Machine-learning estimates, not calculations

| Formula | Theory | Remark | Ideal work of separation (W_sep) [J/m^2] |
|---|---|---|---|
| SiO2(111) (α-cristobalite type)/Re(0001) interface | ML-predicted r2SCAN+rVV10 | this method failed a lab check: a work of adhesion's change between two substrates | 1 |